Zn3CoGa8O16 (P-4m2) by ML-r2SCAN+U and HSE06 => ionic dielectric constant ε_ion 7
KErO2 (R-3m) by ML-DFT (r2SCAN) => ionic dielectric constant ε_ion 10
InTaS4 (Pnc2) by ML-DFT (r2SCAN) => ionic dielectric constant ε_ion 25
NaZnAsO4 (I-4) by ML-DFT (r2SCAN) => ionic dielectric constant ε_ion 3.2
Y2HfO5 (Cmcm) by ML-DFT (r2SCAN) => ionic dielectric constant ε_ion 8
Si2O(PO4)2 (P1) by ML-DFT (r2SCAN) => ionic dielectric constant ε_ion 2.2
Ca2BeGe2O7 (P-421m) by ML-DFT (r2SCAN) => ionic dielectric constant ε_ion 8
Sr5V3O13 (P-3) by ML-r2SCAN+U and HSE06 => ionic dielectric constant ε_ion 8